Estimates, from a fitted model

For each compound: ML-estimated electronic permittivity; ML-estimated energy gap [eV]; ML-estimated modulus of compression [gigapascals]; ML-estimated thermal expansion coefficient [10⁻⁶ K⁻¹]; ML-estimated thermal conductivity [W/(m K)]
RbGaTe2: 5.8, 1.70, 17.7, 28.3, 1.16
CdSm2Rh2S7: 9, 1.29, 94, 9.8, 1.73
Lu2Mg11Te8Se6: 5.8, 2.29, 42.9, 9.3, 1.47
YbVS4 (I41/amd): 7.9, 1.41, 60, 10.6, 2.21
H2Se: 3.3, 4.24, 7.9, 26.3, 4.19
MnBi0.1Nd1.9Te4: 11, 0.62, 45.2, 12.1, 1.03
Ta2NiAg2S7: 12, 0.89, 67, 13.3, 0.84
CsFeW2O8 (P-3m1): 3.5, 2.66, 34.9, 9.9, 2.32
GaP7Zn9: 10, 1.36, 75, 11.9, 3.57
Mg2InN2Cl: 4.3, 2.97, 86, 9.7, 6.2
TlAlS2 (C2/c): 5.8, 2.74, 28.2, 13.9, 1.14
Cu1.83Sr0.2Ta1.8O6.39: 5.4, 2.16, 184, 7.5, 2.51
Ba2FeW0.98Re0.02O6: 5.0, 1.48, 142, 10.2, 2.42
GeCo4S8: 12, 0.73, 90, 11.3, 4.13
Ba0.9Sr0.1Be2N2: 4.8, 2.40, 97, 9.3, 4.13
LiRuGeO5: 5.7, 1.36, 112, 10.8, 4.92
InCl3: 3.2, 5.10, 13.4, 29.6, 1.69
Se0.03Te0.97O2: 5.2, 3.51, 51, 16.6, 1.89
Nd2Ti4O11: 5.0, 3.34, 153, 9.1, 2.19
Tb2OBr2 (Ibam): 5.8, 0.82, 38.8, 18.3, 1.53
La2S3O12: 2.8, 7.42, 57, 12.3, 2.61
Cd0.81Fe0.19S: 5.6, 2.15, 60, 5.9, 2.55
Ba2MnO1.58Cl2.42: 3.6, 3.60, 48.9, 18.5, 1.57
Zn3ClIO2: 3.5, 3.98, 39.8, 14.3, 1.63
Mg2VN3: 5.7, 2.48, 117, 7.2, 9.6
Sn0.9956S0.1Te0.9: 39, 0.27, 37.7, 18.8, 1.50
GaAs0.85Sb0.15 (P63mc): 12, 0.99, 71, 6.2, 8.6
CsCSSb: 4.4, 2.36, 15.5, 28.8, 1.12